# Values estimated by a neural network for possibly hypothetical materials (not simulated directly)

ML-r²SCAN+rVV10 with HSE06 band edges run on Pnma GeS(100) on Cc Cu2SnS3(010) finished: VBO (film relative to the substrate) = -0.16 eV